At the ML-DFT-r2SCAN level, VAg$_3$SbF$_{10}$ in C2/m shows a compression modulus of 40.4 GPa.

At the ML model of a dielectric-dependent hybrid with spin–orbit coupling level, β-In0.25Ga1.75O3/β-Al1.5Ga0.5O3 on β-Ga2O3(010) (remark: this method failed a lab check) shows a CBO (β-Al$_{1.5}$Ga$_{0.5}$O$_3$ relative to β-In$_{0.25}$Ga$_{1.75}$O$_3$) of 1.69 eV.

At the ML-DFT-r2SCAN level, crystalline Mo$_3$ScN$_4$/a-HfO$_2$, with 7 interfacial O atoms per nm² (remark: a learned potential made the glass; this method failed a lab check) shows an effective work function of 5.03 eV.

At the ML-DFT-r2SCAN level, a HfPt$_7$(103) slab in I4/mmm shows a work function Φ of 5.02 eV.

According to ML-r²SCAN+rVV10 with HSE06 band edges, a Sb$_{\mathrm{Te}}$ center in Ga$_4$SiSb$_2$Te in I$\bar{4}$2m (growth conditions giving the lowest defect formation energy) (remark: further charges may be stable) has a ΔH$_f$ (E$_F$ = E$_{VBM}$ + E$_g$/2) of -0.15 eV.

According to ML-r²SCAN+rVV10, amorphous Ti45Al21Ba18C16 oxide (remark: a learned potential made the glass) has a formation energy of -3.17 eV per atom.

According to ML-DFT-r2SCAN, CuHgSbS$_4$ in Pna2$_1$ has an estimated band gap of 0.39 eV.

At the ML-DFT-r2SCAN level, an Y$_2$RhAgAs$_2$(010) slab in Pmmn shows a surface energy of 1.17 J/m².

According to ML-r²SCAN+rVV10 with HSE06 band edges, single-layer gallium selenide in contact with bismuth (0001) (remark: this method failed a lab check) has a Schottky barrier to the conduction band of 0.64 eV.

According to ML-DFT-r2SCAN, NbNF in Imma has a formation energy per atom of -1.92 eV per atom.

According to ML-DFT-r2SCAN, a Ti$_3$Co$_2$Ni$_4$Sn$_3$(111) slab in Cmme has a surface energy of 1.76 J/m².

At the ML-HSE06 on a learned potential's paths level, Se$_{\mathrm{i}}$ diffusion in GaCr$_3$TiSe$_8$ in R3m (path: the easiest) shows an activation barrier for hopping of 0.44 eV.

At the ML-DFT-r2SCAN level, a neutral V$_{\mathrm{O}}$ center in HgCu$_3$O$_4$ in Pmn2$_1$ (O-rich conditions) shows a ΔE$_f$ of 1.56 eV.

At the ML-HSE06 with spin–orbit coupling level, the In$_{0.8125}$Al$_{0.1875}$As$_{0.75}$Sb$_{0.25}$/ZnTe$_{0.3125}$Se$_{0.6875}$ interface grown on GaAs(001) (remark: this method failed a lab check) shows a VBO (In$_{0.8125}$Al$_{0.1875}$As$_{0.75}$Sb$_{0.25}$ relative to ZnSe$_{0.6875}$Te$_{0.3125}$) of 0.92 eV.

According to ML-HSE06 with spin–orbit coupling, the In$_{0.625}$Al$_{0.375}$As$_{0.375}$P$_{0.625}$/Zn$_{0.6875}$Mg$_{0.3125}$S$_{0.8125}$Te$_{0.1875}$ interface grown on GaAs(001) (remark: this method failed a lab check) has a VBO (In$_{0.625}$Al$_{0.375}$As$_{0.375}$P$_{0.625}$ relative to Zn$_{0.6875}$Mg$_{0.3125}$S$_{0.8125}$Te$_{0.1875}$) of 0.71 eV.

At the ML-DFT-r2SCAN level, Mg$_3$WO$_6$ in P2$_1$2$_1$2 shows a compression modulus of 142 GPa.

According to ML-r²SCAN with HSE06 band edges, a V$_{\mathrm{Na}}$ center in NaGaSeS in Cc (remark: further charges may be stable) has a (0/-1) level relative to the valence band maximum of 0.60 eV.

At the ML-r²SCAN+rVV10 with HSE06 band edges level, the copper cadmium germanium sulfide (110) (Pmn2$_1$)/potassium sulfate (001) (Pnma) heterojunction shows a VBO (Cu$_2$CdGeS$_4$ relative to K$_2$SO$_4$) of 2.40 eV.

At the ML-r²SCANh level, MgZrCd$_3$SiO$_8$ in Cm (remark: without LO-TO splitting) shows a highest phonon wavenumber at q = 0 (without LO–TO splitting) of 892 cm⁻¹.

At the ML-r²SCAN+D3 level, amorphous Ge30Si9Sb61 (remark: a learned potential made the glass) shows an estimated E$_g$ excluding tail states of 1.08 eV.

At the ML-DFT-r2SCAN level, a neutral V$_{\mathrm{Ni}}$ center in Ni$_3$Pd$_5$In$_2$ in R$\bar{3}$m (Ni-rich conditions) shows a ΔE$_f$ of 0.53 eV.

According to ML-DFT-r2SCAN, BaZn5 in Pnma has a ħω_p of 3.56 eV.

According to an ML model of a dielectric-dependent hybrid with spin–orbit coupling, the BaTi$_{0.25}$Hf$_{0.75}$O$_3$/SrTi$_{0.5}$Hf$_{0.5}$O$_3$ interface grown on LaSc$_{0.25}$In$_{0.75}$O$_3$(001) (remark: this method failed a lab check) has a VBO (BaHf$_{0.75}$Ti$_{0.25}$O$_3$ relative to SrHf$_{0.5}$Ti$_{0.5}$O$_3$) of -0.07 eV.

According to ML-HSE06 with spin–orbit coupling, GaAs0.375Sb0.625/In0.4375Al0.5625As0.875Sb0.125 on InP(001) (remark: this method failed a lab check) has a CBO (In$_{0.4375}$Al$_{0.5625}$As$_{0.875}$Sb$_{0.125}$ relative to GaAs$_{0.375}$Sb$_{0.625}$) of 0.02 eV.